Values estimated by a neural network (not calculations):

Calculations on nickel manganese sulfide (NiMnS4) [C2/m] with ML-r²SCAN+rVV10 yield a shear modulus of 26.7 GPa.